Machine-learning estimates for real and hypothetical materials (not first-principles results)

ML-DFT-r2SCAN run on hexagonal Mg8NiSb2PdPt4 (P-6m2, #187) finished: plasma frequency ω_p = 4.39 eV
ML-r2SCAN+U run on tetragonal tin tungstate (I41/amd, #141) finished: bulk modulus = 57 GPa
ML-DFT-r2SCAN run on orthorhombic Y3Rh2Ga9 (Immm, #71), (001)-oriented surface finished: work function Φ = 3.64 eV
ML-r2SCAN with HSE06 band edges run on orthorhombic magnesium gallate (Pna21, #33), Sn_Ga (remark: further charges may be stable) finished: (+1/0) donor level above the valence band = 4.41 eV